# Properties predicted by machine learning for possibly hypothetical materials (not simulated directly)

With ML-r²SCAN with HSE06's shift, we obtain for a-Al18.2Si8.7Zr6.5Ti2.9O63.6 (remark: a learned potential made the glass; this method failed a lab check) a predicted Tauc optical gap of 4.57 eV.
With ML-r²SCAN, we obtain for the (11-20) InSbTe3Zn3 surface in R3m an E_surf of 0.34 J m-2.
With ML-HSE, we obtain for a S dopant on a Te site (S_Te) in AsK2Te2 in Pnma (remark: further charges may be stable) a (0/−1) acceptor level above the valence band of 1.70 eV.
Calculations on a-Al25.9Si9.5Y2.7O61.9 with ML-r²SCAN+rVV10 (remark: a learned potential made the glass) yield a ΔE_form of -3.19 eV per atom.